Machine-learning estimates for known or invented materials (not simulated directly).

We ran ML-DFT-r2SCAN on Sc2CoB2Os2Ru2W (Cm) and found that its B0 is 249 GPa.

When LiScVMoCl9 (R3m) is calculated with ML-DFT-HSE06, the predicted band gap is 2.5 eV.

When a R-3 ZnGeO3(0001)/P2_1/m Zn3Mo2O9(001) junction is calculated with ML-r2SCAN+rVV10 with HSE06 band edges, the ΔEv (ZnGeO3 relative to Zn3Mo2O9) is -0.2 eV.

We ran ML-DFT-r2SCAN on a neutral missing Co atom in Mn2Co3Si (Cmmm) (Co-rich chemical potentials) and found that its defect formation energy is 1.7 eV.

When a film of F-43m ScPtSb(110) on R-3 CaSnF6(11-20) is calculated with ML-r2SCAN+rVV10 (remark: this method failed a lab check), the work of interfacial separation is 1.4 J/m2.

We ran ML-r2SCAN+rVV10 on Rb2Na3H10S5I5 (P1) and found that its B0 is 11 GPa.

We ran ML-DFT-r2SCAN on V2IrAl2Te (P4/nmm) and found that its predicted band gap is 0.0 eV.

When amorphous Li40.9Sn9.9Ba4.4O44.8 is calculated with ML-r2SCAN+rVV10 (remark: a learned potential made the glass), the per-atom formation energy is -2.2 eV per atom.

We ran ML-G0W0 with spin-orbit coupling on MgSiSnTe5 (I-42m) and found that its predicted band gap is 1.0 eV.

When the Zn–V antisite pair in V4Mn5Zn (P4/mmm) (charge: 0) is calculated with ML-DFT-r2SCAN, the formation energy of a pair of neighbouring anti-site defects is 0.2 eV.

When a missing S atom in Ac2O2S (P-3m1) (optimal growth conditions for forming the defect) is calculated with ML-r2SCAN with HSE06 band edges (remark: further charges may be stable), the midgap formation energy is -1.0 eV.

We ran ML-DFT-HSE06 on Br on F's site in LiMgF2 (C2/m) (remark: further charges may be stable) and found that its E(+/0) - E_VBM is 0.3 eV.

We ran ML-DFT-r2SCAN on Na8V2MoH2O12 (P-1) and found that its electron effective mass m* is 16 m₀.

We ran ML-r2SCAN+rVV10 on the (110) surface of Ba5Sn2P6 (Pbam) and found that its γ_surf is 0.7 J/m2.

We ran ML-DFT-r2SCAN on a neutral missing Mn atom in Ti2MnAl3 (P6_3/mmc) (Mn-rich chemical potentials) and found that its defect formation energy is 1.8 eV.

When TaIr deposited on ZnO(10-10) is calculated with ML-r2SCAN with HSE06 band edges (remark: this method failed a lab check), the φBn is -0.2 eV.

We ran ML-DFT-r2SCAN on Hf6Ta3Sn4C6 (R-3m) and found that its predicted band gap is 0.0 eV.

We ran an ML model of a dielectric-dependent hybrid + spin-orbit coupling on a SrHf0.75Sn0.25O3/Na0.5Ag0.5TaO3 heterostructure, strained to PbHfO3 (001) (remark: this method failed a lab check) and found that its ΔEc (Na0.5Ag0.5TaO3 relative to SrHf0.75Sn0.25O3) is -2.2 eV.

When Be(0001) on NbSi2(11−21) (C40 structure) is calculated with ML-r2SCAN+rVV10 (remark: this method failed a lab check), the work of separation (WoS) is 2.9 J/m2.

We ran ML-r2SCAN+rVV10 with HSE06 band edges on a Pnma Ca3SiO(110)/F-43m GaAs(111)B junction and found that its ΔEv (Ca3SiO relative to GaAs) is 0.5 eV.

When P63/mmc Co(0001) on Fm-3m SrO(100) is calculated with ML-r2SCAN+rVV10 with HSE06 band edges (remark: this method failed a lab check), the φBn is 2.1 eV.

We ran ML-r2SCAN and r2SCAN+rVV10 on CaSnAsP (Cc) and found that its ion-clamped dielectric constant is 9.

We ran ML-DFT-r2SCAN on the Cs–Nb antisite pair in Cs2Nb4O11 (R-3c) (charge: 0) and found that its formation energy of a pair of neighbouring anti-site defects is 5.3 eV.

When amorphous hafnium-titanium-nitrogen-hydrogen (24 at.% Hf, 7 at.% Ti, 5 at.% N and 64 at.% H, density 1.886 g/cm³) is calculated with ML-r2SCAN+rVV10 (remark: a learned potential made the glass), the tensile modulus is 118 GPa.